Surrogate-model predictions

We ran ML-predicted HSE06 on the 1NN complex of a single Ag atom replacing In with the In monovacancy in crystalline InGaZnO4, with Ga and Zn ordered in rows (remark: shallow levels aren't counted) and found that its distance of the +1/0 level below the conduction band is 2.59 eV.
We ran estimated HSE06 on B on In's site next to W on In's site in zinc-blende InP (space group F-43m) (remark: shallow levels aren't counted) and found that its +1/0 transition level relative to the CBM (downward) is 0.05 eV.
We ran ML-predicted HSE06 on the F interstitial and the Sc-on-Si substitution side by side in alpha-quartz SiO2 (space group P3221) (remark: shallow levels aren't counted) and found that its CBM-referenced depth of ε(0/-1) is 5.67 eV.
We ran estimated HSE06 on substitutional boron on the gallium sublattice paired with a Te_O substitution in monoclinic Ga2O3 (remark: shallow levels aren't counted) and found that its +2/0 transition level relative to the CBM (downward) is 2.42 eV.
When Br on the O site next to substitutional Lu on the Hf sublattice in monoclinic HfO2 is calculated with ML-predicted HSE06 (remark: shallow levels aren't counted), the CBM-referenced depth of ε(-1/-2) is 0.29 eV.
We ran estimated HSE06 on the B-on-Ge substitution as a nearest neighbour of Hf substituting for Ge in quartz-type GeO2 (remark: shallow levels aren't counted) and found that its +1/0 thermodynamic level below the CBM is 4.68 eV.
We ran ML-predicted HSE06 on Al occupying one Ti site adjacent to Sn occupying one Ti site in rutile TiO2 (remark: shallow levels aren't counted) and found that its +1/-1 thermodynamic level below the CBM is 3.02 eV.
When interstitial Cl next to interstitial Fe in 4H-SiC is calculated with ML-predicted HSE06 (remark: shallow levels aren't counted), the 0/-1 level below the conduction band minimum is 0.45 eV.
We ran surrogate HSE06 on N substituting for O next to S replacing a N atom in orthorhombic Si2N2O (remark: shallow levels aren't counted) and found that its distance of the +1/0 level below the conduction band is 5.29 eV.
When a Hf atom occupying an Al site beside Fe at an Al site in α-Al2O3 (space group R-3c) is calculated with ML-predicted HSE06 (remark: shallow levels aren't counted), the -1/-2 thermodynamic level below the CBM is 0.68 eV.
When an interstitial H atom paired with the Cr_i defect at nearest-neighbour distance in diamond cubic Si (space group Fd-3m) is calculated with ML-estimated HSE06 (remark: shallow levels aren't counted), the depth of the +1/0 level below the CBM is 0.9 eV.
When a nearest-neighbor pair of a Bi_Si substitution and As in place of one Si atom in SiGe, ordered as zinc blende (the real alloy is random) is calculated with ML-predicted HSE06 (remark: shallow levels aren't counted), the E_C − ε(+2/0) is 0.35 eV.